Estimates, from a fitted model

For each compound: ML-estimated energy gap [eV]; ML-estimated enthalpy of formation [eV/atom]
GaP₀.₈₅Sb₀.₁₅: 1.83 -0.45
CuSb₀.₈Bi₀.₂TeCl₂: 1.25 -0.59
TbLuO3: 5.53 -3.87
TiTlS₀.₃₆O₁.₆₄: 1.58 -2.10
Co₂HgI₄: 2.15 -0.31
trigonal SrBi₁.₈₄Sb₀.₁₆O₆ (P3̄1m, trigonal): 2.51 -1.54
K₂Li₄Se₃: 3.54 -1.43
Cu0.03Zn0.97V2O6: 1.98 -2.24
Lu₀.₂₄Sm₀.₇₆VO₄: 3.60 -3.16
ErLu₄Al₃S₁₂: 2.88 -1.93
Cs₂Se₀.₄Te₀.₆: 3.18 -1.27
La₂GeS₀.₂₅Se₄.₇₅: 1.64 -1.59
Nb₄Tl₂Cu₂O₁₅: 1.81 -2.08
LaBr₂.₉₂F₀.₀₈: 5.36 -2.41
Ba₂V₆Te₂O₂₁: 2.33 -2.34
Sr₀.₉₉Cu₀.₀₁CN₂: 3.90 -0.86
PtSe₀.₉₅S₀.₀₅: 0.83 -0.33
Na₀.₉₅K₀.₀₅SbF₆: 4.76 -2.64
Cs₂Hg₀.₉₅Sn₀.₀₅Se₂H₄O₂: 2.30 -0.92
TiAgCu₃Se₄: 1.31 -0.54
SmAgGeS₄: 2.55 -1.10
NaYbS₁.₆O₀.₄: 2.80 -2.19
Na₂Sn₀.₉₈Hf₀.₀₂O₃: 4.22 -2.00
Rb₂AgBi₀.₈₁Sb₀.₁₉Br₆: 2.09 -1.21